Estimated by a model fitted to DFT

According to ML-predicted r²SCAN+rVV10, LaN(100) grown on ZnGeN₂(010) has a work of separation W_sep of 2.6 J/m^2.
At the ML-predicted r²SCAN+rVV10 level, Ta(110) grown on LaCuO₃(101̄4) shows a work of separation W_sep of 6.2 J/m^2.
At the ML-predicted r²SCAN+rVV10 level, P63/mmc V2AlC(0001) on Fd-3m YRh2(111) shows a work of separation W_sep of 3.5 J/m^2.
At the ML-predicted r²SCAN+rVV10 level, Pd₃B(110) grown on ScPt(110) shows a work of separation W_sep of 3.1 J/m^2.